Surrogate-model predictions

crystal; space group; system; functional; remark; result
polar orthorhombic hafnium oxide; -; Te interstitial migration, neutral charge state; surrogate r2SCAN; -; migration barrier 1.14 eV
diamond cubic Si; Fd-3m; interstitial Fe next to interstitial Mn; ML-HSE06; shallow levels aren't counted; transition level above valence band (+1/0) 1.02 eV
monoclinic zirconia; -; O_Zr-Na_Zr; ML-predicted HSE06; shallow levels aren't counted; transition level above valence band (+1/0) 1.1 eV
beta-gallium oxide; #12; Si_Ga-Ag_Ga; ML-HSE06; shallow levels aren't counted; transition level above valence band (0/-1) 1.64 eV